crystal & space group & system & functional & E_form [eV] \\
\hline
CaIn(AlO3)F2 & P63/m & neutral O vacancy, O-rich & ML-r²SCAN & 4.71 \\